# Values estimated by a neural network for known or invented materials

At the ML-r2SCAN+rVV10 level, the LiNbCl$_6$ homobilayer (remark: this method failed a lab check) shows a separation work of 0.215 J/m². According to ML-r2SCAN, MgZn3S4 (space group P-43m) has an average linear thermal expansivity at T = 300 K of 6.7 ppm/K. At the ML-r2SCAN level, Co$_{24}$Mo$_2$OsPt$_9$ intermetallic (space group C2/m) shows a formation energy from the elements of -0.03 eV/atom. At the ML-r2SCAN level, TcCo$_2$In$_8$ intermetallic (space group Cmmm) shows an estimated bandgap of 0.00 eV.